Compound & Space group & Case & Method & Formation energy [eV] \\
\hline
Sr3(PO4)2 & R-3m & neutral Sr vacancy, Sr-rich & ML-r2SCAN & 10.35 \\
Ge1 Si1 Ta1 & No. 15 & neutral vacant Ta site, Ta-rich conditions & ML-r2SCAN & 3.35 \\